Estimated by a model fitted to DFT

At the estimated HSE06 level, As substituting for O paired with Cu at an interstitial site at nearest-neighbour distance in monoclinic HfO2 (remark: shallow levels aren't counted) shows a ε(+7/+6) above the valence band maximum of 1.13 eV. At the ML-predicted HSE06 level, Mg on C's site next to interstitial F in 4H-SiC (space group P63mc) (remark: shallow levels aren't counted) shows a transition level above valence band (-2/-3) of 2.87 eV.